Properties predicted by machine learning for possibly hypothetical materials (not first-principles results):

Calculations on an isolated P solute atom in body-centered cubic niobium with ML-r2SCAN yield an enthalpy of dissolution of the solute from its elemental form of -1.4 eV.
With ML-rev-vdW-DF2, we obtain for Ba<sub>2</sub>CeGeN (R3m, No. 160) an E<sub>form</sub> of -0.8 eV per atom.
Calculations on Rb4Zr2ScTe10Au5 (C222) with an ML model of an optimally tuned hybrid with spin-orbit coupling yield an estimated band-gap energy of 1.9 eV.
Calculations on amorphous As24Si13Ge9S54 with ML-HSE06 (remark: a learned potential made the glass) yield an estimated electronic gap not counting tail states of 2.7 eV.
Calculations on W on BeTe(001) with ML-r2SCAN yield an interfacial energy per unit area (γ<sub>int</sub>) of 2.4 J m-2.
Calculations on the NTh<sub>2</sub>(1 1 1) surface (Fd-3m, No. 227) with ML-r2SCAN yield a surface energy of 1.2 J m-2.
With ML-r2SCAN, we obtain for Sc2AuGa2 (P4/mbm) a rigidity modulus of 60 GPa.
Calculations on the CoIn/a-HfSiO<sub>4</sub> interface with ML-r2SCAN (remark: a learned potential made the glass) yield an ideal work of separation with unrelaxed surfaces of 0.2 J m-2.